# Approximate values from a learned model for possibly hypothetical materials (not simulated directly)

ML-HSE06 predicts that Ga2Te2Se in I41md has an electronic permittivity of 6.39.
ML-HSE06 gives CaSrAuSb in F$\bar{4}$3m an electronic permittivity of 24.1.
ML-r²SCAN+rVV10 and PBEsol+U gives K$_{5}$In$_{2}$SbTe$_{4}$S$_{4}$ in P$\bar{4}$2m an electronic permittivity of 5.99.
ML-r²SCANh gives Y$_{7}$AlNb$_{8}$O$_{32}$ in P1 an electronic permittivity of 4.33.
ML-HSE06, on the structure from r²SCAN gives SrNbVO$_{6}$ in P4/m an electronic permittivity of 4.26.
ML-r2SCAN gives LaTiVO$_{6}$ in Pna2$_{1}$ an electronic permittivity of 5.94.
ML-HSE06, on the structure from r²SCAN+U gives Na$_{2}$CdO$_{4}$ in I4$_{1}$/a an electronic permittivity in HSE06 of 3.04.
ML-r2SCAN predicts that Li$_{2}$B$_{3}$SbO$_{8}$ in P4$_{3}$32 has an electronic permittivity by r2SCAN of 2.86.